Surrogate-model predictions

When the HfN (001)/Pb (111) interface is calculated with ML-estimated r2SCAN+rVV10 (remark: this method has passed no lab check, and failed one on pairs that react), the work of separation is 1.47 J/m². When the LaRu<sub>2</sub> (100) [Fd-3m]/AgGaSe<sub>2</sub> (101) [I-42d] interface is calculated with ML-estimated r2SCAN+rVV10 (remark: this method failed a lab check: work of separation), the work of separation is 2.31 J/m². We ran ML-estimated r2SCAN+rVV10 on the HfSiO<sub>4</sub> (100)/Rh (001) interface (remark: this method failed a lab check: a work of adhesion's change between two substrates) and found that its work of separation is 1.25 J/m². When the LiOH (001) [P4/nmm]/BaS<sub>3</sub> (001) [P-42<sub>1</sub>m] interface is calculated with ML-estimated r2SCAN+rVV10, the work of separation is 0.17 J/m².